Predictions of a model fitted to DFT for possibly hypothetical materials (not first-principles results):

Q: What does ML-HSE06 hybrid DFT give for Cu5KI6 (space group No. 156)?
A: The estimated energy gap is 2.9 eV.